Output of a DFT surrogate for known or invented materials

With ML-r2SCAN with HSE06 band edges, we obtain for W replacing Al (WAl) in AlN (No. 216) (at the allowed chemical potentials that minimize its formation energy) (remark: further charges may be stable) an E_f(q = +1, E_F = E_VBM) of 0.4 eV. With ML-r2SCAN, we obtain for Ba4SrGe4Se14 (No. 12) a density of states effective mass of holes of 2.4 m_e. Calculations on Sc3Pd (No. 166) with ML-r2SCAN yield a CIE L* of 76. Calculations on C9H14Cl6N2O4 (No. 4) with ML-r2SCAN+rVV10 shifted to the HSE06 gap yield an optical anisotropy Δn in the long-wavelength limit of 0.09.